# Output of a DFT surrogate (not first-principles results)

With ML-r²SCAN with HSE06 band edges, we obtain for Sb_Sn in monoclinic Sn₂Zn₂AsP₃ (C2) (remark: further charges may be stable) a transition level above valence band (+1/0) of 1.17 eV.
Calculations on non-crystalline W-Ir-Zr (44 at.% Ir and 8 at.% Zr, balance W) with ML-r²SCAN (remark: a learned potential made the glass) yield a density of 16.11 g/cm³.
Calculations on P on S's site in CuSCN (P63mc) with an ML model of the study of a defect (r²SCAN, against HSE06's band edges) (remark: further charges may be stable) yield a defect's formation energy in mid-gap, under the growth that favours it of 1.09 eV.
Calculations on v_O× in monoclinic WSr₂TeO₈ (P2) (O-rich) with ML-r²SCAN yield a formation energy of 1.87 eV.